Estimates for ideal, clean interfaces

compound  method  remark  work of separation [J/m²]
film of perovskite LaRhO3(100) on cubic GaAs(110)  ML-predicted r2SCAN+rVV10  -  1.79
film of 1T-PdTe2(0001) on β′-TaRu(110)  ML-predicted r2SCAN+rVV10  -  2.48
film of hexagonal NbAu2(10-10) on tetragonal TiAl3(101)  ML-predicted r2SCAN+rVV10  -  4.46
Pnma BaI2(001) on R-3c InF3(0001)  ML-predicted r2SCAN+rVV10  -  0.62
film of orthorhombic PdGe(011) on fcc Th(100)  ML-predicted r2SCAN+rVV10  -  3.09
film of trigonal Ta2C(10-10) on orthorhombic BaGeO3(001)  ML-predicted r2SCAN+rVV10  this method failed a lab check: work of separation  1.46
film of tetragonal Nb5Si3(100) on WC-type ZrTe(10-11)  ML-predicted r2SCAN+rVV10  -  2.95
film of trigonal Sb2Te(0001) on tetragonal CuAl2(211)  ML-predicted r2SCAN+rVV10  -  0.9
film of 1T-PtTe2(0001) on cubic BaTe(100)  ML-predicted r2SCAN+rVV10  this method failed a lab check: work of separation  0.42
film of fcc Pt(111) on cubic C(100)  ML-predicted r2SCAN+rVV10  this method failed a lab check: work of separation  4.42
film of monoclinic HfZrO4(001) [ferroelectric hafnia (100)] on tetragonal BaSe3(001)  ML-predicted r2SCAN+rVV10  -  0.63
film of hexagonal YCuO2(11-20) on orthorhombic BaZnF4(010)  ML-predicted r2SCAN+rVV10  -  0.8
Im-3m W(110) on Pmc21 AlInN2(110) [wurtzite (10-10)]  ML-predicted r2SCAN+rVV10  this method failed a lab check: work of separation  2.7
film of orthorhombic Ba3P4(010) on trigonal La2O2S(01-11)  ML-predicted r2SCAN+rVV10  -  0.64
film of rhombohedral Bi(0001) on orthorhombic GeSe(100)  ML-predicted r2SCAN+rVV10  this method failed a lab check: work of separation  0.39
film of cubic ScAl3(100) on cubic AuZn(110)  ML-predicted r2SCAN+rVV10  -  2.48
film of orthorhombic MoP2(111) on trigonal Ti6O(0001)  ML-predicted r2SCAN+rVV10  -  4.42
Fm-3m HfB12(110) on P63/mmc Ti(0001)  ML-predicted r2SCAN+rVV10  -  6.29
film of β-Ta2N(11-2-1) on zircon-type NbBO4(110)  ML-predicted r2SCAN+rVV10  this method failed a lab check: work of separation  2.42
film of rhombohedral KSmS2(0001) on orthorhombic Bi2S3(100)  ML-predicted r2SCAN+rVV10  -  0.32
film of fcc Al(110) on hexagonal YCu5(10-10)  ML-predicted r2SCAN+rVV10  -  2.54
Pnma Co2Si(001) on Fm-3m Cu(110)  ML-predicted r2SCAN+rVV10  -  3.41
film of fcc Ac(100) on orthorhombic NiSi(011)  ML-predicted r2SCAN+rVV10  -  2.76
film of hexagonal TlInS2(0001) on rhombohedral BiI3(0001)  ML-predicted r2SCAN+rVV10  -  0.19
film of orthorhombic FeAl6(001) on hexagonal La(0001)  ML-predicted r2SCAN+rVV10  -  2.58
R-3m NaYS2(0001) on R-3m RbLuS2(0001)  ML-predicted r2SCAN+rVV10  -  1.16
film of trigonal PtSe2(0001) on orthorhombic PtF4(110)  ML-predicted r2SCAN+rVV10  this method failed a lab check: work of separation  0.47
Pm-3m CsAu(110) on Fm-3m Xe(110)  ML-predicted r2SCAN+rVV10  -  0.2
film of rhombohedral NiS(11-20) on orthorhombic Ti3B4(001)  ML-predicted r2SCAN+rVV10  -  3
film of NiAs-type RhTe(10-10) on cubic ScF3(110)  ML-predicted r2SCAN+rVV10  this method failed a lab check: work of separation  0.34
film of cubic Ti2C(110) on orthorhombic Fe3Al2Si4(010)  ML-predicted r2SCAN+rVV10  -  4.31
film of fcc Pb(100) on cubic Fe(100)  ML-predicted r2SCAN+rVV10  -  2.16